Estimated by a model fitted to DFT

* Co2Si(100) grown on NdHg(110): ML-predicted r2SCAN+rVV10 work of separation per unit area 3.4 J/m^2
* CuPd(110) on top of TiSi-ended Ti5Si3(0001): ML-predicted r2SCAN+rVV10 (remark: this method has passed no lab check, and failed one on pairs that react) interface separation energy 3.8 J/m^2
* Y2BiO2(001) grown on Sr2Ru3O10(10-1): ML-predicted r2SCAN+rVV10 work of separation per unit area 3.8 J/m^2
* Ce(111) on top of quartz-type GeO2(0001): ML-predicted r2SCAN+rVV10 (remark: this method failed a lab check: a work of adhesion's change between two substrates) interface separation energy 0.8 J/m^2